Estimates, from a fitted model

Columns: ML-estimated mean atomic volume [Å³ per atom]; ML-estimated modulus of rigidity [GPa]
LaAl<sub>0.02</sub>Ga<sub>1.98</sub>: 23.8, 52
Ba<sub>11</sub>Sc<sub>6</sub>C<sub>3</sub>: 39.6, 7.9
Sn<sub>3</sub>IF<sub>5</sub>: 21.5, 8
Rb<sub>2</sub>YbCl<sub>4</sub>: 33.6, 10
Ba4MgSe3SO10: 17.21, 28
Ca3Co2S5Cl2 (I4/mmm): 20.9, 24
In2CCl2: 23.6, 13
CsCoSi<sub>4</sub>O<sub>10</sub>: 15.12, 28
Ba<sub>3</sub>SiBr<sub>2</sub>: 39.0, 13
Rb<sub>2</sub>OCrC<sub>6</sub>N<sub>6</sub>: 18.91, 11
rhombohedral Sr<sub>3</sub>MgPdO<sub>6</sub> (R-3c): 13.41, 66
Tb2Pd2Ga: 20.6, 33
hexagonal SmAuAs (P6<sub>3</sub>/mmc): 21.8, 44
ordered Rb0.5Li1.5In2N2O7: 12.72, 23
H<sub>3</sub>SN<sub>4</sub>: 10.86, 5.2
LiHf<sub>2</sub>As<sub>3</sub>Se<sub>12</sub>: 25.2, 14